Machine-learning estimates, not calculations

| Compound | System | Theory | Complex binding energy for total charge -1 [eV] |
|---|---|---|---|
| 4H-SiC | P-on-C substitution as a nearest neighbour of an empty C lattice site | surrogate HSE06 | 1.9 |